Surrogate-model predictions

We ran ML-r²SCAN+rVV10 on Ar(111)/MgSe₂(110) and found that its ideal work of separation is 0.1 J/m2. When HfGe₂(021)/body-centered cubic W(110) is calculated with ML-r²SCAN+rVV10, the ideal work of separation is 3.9 J/m2. When V₃Sn(110)/InI(010) is calculated with ML-r²SCAN+rVV10 (remark: this method failed a lab check: work of separation), the ideal work of separation is 1.9 J/m2. We ran ML-r²SCAN+rVV10 on BeTe(100)/Cu₂ZnSnSe₄(001) and found that its ideal work of separation is 1.8 J/m2. When CuZn(110) on top of molybdenum disilicide-structured WSi₂(101) is calculated with ML-r²SCAN+rVV10 (remark: this method has passed no lab check, and failed one on pairs that react), the ideal work of separation is 2.9 J/m2. We ran ML-r²SCAN+rVV10 on GaP(100)/ZnGa₂Se₄(100) and found that its ideal work of separation is 0.7 J/m2. When P6/mmm NbAu2(10-10) on P-31m SrSb2O6(11-20) is calculated with ML-r²SCAN+rVV10 (remark: this method failed a lab check: work of separation), the ideal work of separation is 3.7 J/m2. When PtCoO₂(0001)/PbS(110) is calculated with ML-r²SCAN+rVV10 (remark: this method failed a lab check: work of separation), the ideal work of separation is 2.8 J/m2. We ran ML-r²SCAN+rVV10 on Pt₂Si(101)/Ba₂CaWO₆(110) (remark: this method failed a lab check: work of separation) and found that its ideal work of separation is 1.3 J/m2. We ran ML-r²SCAN+rVV10 on P63/mmc Mg(0001) on P42/mnm GeO2(100) (remark: this method failed a lab check: work of separation) and found that its ideal work of separation is 1.9 J/m2. We ran ML-r²SCAN+rVV10 on ZrRu(100)/Li(110) and found that its ideal work of separation is 2.6 J/m2. When I41/amd Mo2N(001) on Fm-3m AgBr(100) is calculated with ML-r²SCAN+rVV10 (remark: this method failed a lab check: work of separation), the ideal work of separation is 1.4 J/m2. When Zr₅Si₃(101̄0)/LaSn₃(110) is calculated with ML-r²SCAN+rVV10, the ideal work of separation is 2.6 J/m2. When I-43d Cu15Si4(110) on P213 RuGe(110) is calculated with ML-r²SCAN+rVV10 (remark: this method failed a lab check: work of separation), the ideal work of separation is 2.8 J/m2. We ran ML-r²SCAN+rVV10 on TaMoN(001)/TaNi₃(010) and found that its ideal work of separation is 3.7 J/m2. We ran ML-r²SCAN+rVV10 on PtTe(0001)/ZnSe(111)A (remark: this method failed a lab check: work of separation) and found that its ideal work of separation is 0.5 J/m2.